# Output of a DFT surrogate for real and hypothetical materials (not first-principles results)

formula & theory & remark & density [g/cm³] \\
\hline
amorphous Si30S55Te15 & ML-r2SCAN+rVV10 & a learned potential made the glass & 2.51 \\
amorphous Si92Nb8 oxynitride with 94% N & ML-r2SCAN+rVV10 & a learned potential made the glass & 3.29 \\
Hf$_{14.8}$Ti$_{10.4}$Si$_{6.4}$Al$_2$O$_{66.3}$ glass & ML-r2SCAN+rVV10 & a learned potential made the glass & 6.06 \\
phosphorus-selenium-sulfur glass (11 at.% P, 80 at.% Se and 9 at.% S) & ML-r2SCAN+rVV10 & a learned potential made the glass & 3.82 \\
amorphous Al58Y34Zr8 oxide & ML-r2SCAN+rVV10 & a learned potential made the glass & 4.14 \\
Ti$_{23}$Hf$_{10.3}$O$_{66.7}$ glass & ML-r2SCAN+rVV10 & a learned potential made the glass & 5.78 \\
Si$_{23}$Sn$_{10.3}$O$_{66.7}$ glass & ML-r2SCAN+rVV10 & a learned potential made the glass & 3.37 \\
amorphous W12Sb14Se74 & ML-r2SCAN+rVV10 & a learned potential made the glass & 5.11 \\